crystal & space group & case & method & remark & result \\
\hline
orthorhombic Zn$_9$GaAl$_2$ & Fmm2, #42 & (010) surface plane & ML-r²SCAN & - & workfunction 4.36 eV \\
triclinic SrMoF$_6$ & P-1, #2 & (1-10) surface plane, from the bulk band edges & ML-HSE06 & - & IP 7.47 eV \\
In0.625Ga0.375P0.625Sb0.375/Cd0.8125Mg0.1875S on InP(001) & - & - & ML-HSE06+SOC & this method failed a lab check & CBO (Cd$_{0.8125}$Mg$_{0.1875}$S relative to In$_{0.625}$Ga$_{0.375}$P$_{0.625}$Sb$_{0.375}$) -0.15 eV \\
Mo5Pt3Sn2 & Cmcm & - & ML-r²SCAN & - & shear elastic modulus 70 GPa \\
tetragonal InAu$_8$Al$_4$ & I4/mmm, #139 & - & ML-r²SCAN & - & estimated E$_g$ 0.00 eV \\
orthorhombic NMg$_2$ & Fddd, #70 & Mg–N antisite pair, charge: 0 & ML-r²SCAN & - & swap energy ΔE$_{swap}$ for two nearby atoms 6.85 eV \\
cubic silver (Ag) & Fm-3m, #225 & (100) surface plane & ML-r²SCAN & - & workfunction 4.21 eV \\
MgGeO$_3$(11-1)/Ba$_2$TiSi$_2$O$_8$(100) & - & - & ML-r2SCAN+rVV10 with HSE06 band edges & - & VBO (MgGeO$_3$ relative to Ba$_2$TiSi$_2$O$_8$) 0.70 eV \\
tetragonal AgZn$_2$InSe$_4$ & I-42m, #121 & missing Se atom (VSe) & ML-HSE06 & further charges may be stable & trap level E$_t$ − E$_v$ (0/−1) 1.66 eV \\
tetragonal Nb$_3$Ni & P4/mmm, #123 & (102) surface plane & ML-r²SCAN & - & workfunction 4.23 eV \\
Cs2KCl3 & P-3m1 & - & ML-r2SCAN+rVV10 & - & effective mass of holes 4.9 m₀ \\
NaLiSc2Ti4Se12 & C2/m & neutral Se vacancy, Se-rich & ML-r²SCAN & - & energy of formation 2.37 eV \\
orthorhombic Cu$_6$Al$_2$Si & Immm, #71 & - & ML-r²SCAN & - & bare plasma frequency ω$_{pl}$ 5.96 eV \\
tetragonal GaAlSb$_2$ & P-4m2, #115 & Sb-on-Ga antisite defect (SbGa) & ML-r2SCAN with HSE06 band edges & further charges may be stable & trap level E$_t$ − E$_v$ (0/−1) 1.25 eV \\
orthorhombic ZnGaPS & Pmm2, #25 & Al at an interstitial site (Al$_{\mathrm{i}}$) & an ML model of the study of a defect (r2SCAN, against HSE06's band edges) & further charges may be stable & defect formation energy E$_f$ (E$_F$ at midgap, most favorable chemical potentials) 3.89 eV \\
Mn3In4Sb8Rh9 & I4/mmm & - & ML-r2SCAN+rVV10 & - & estimated E$_g$ 0.00 eV \\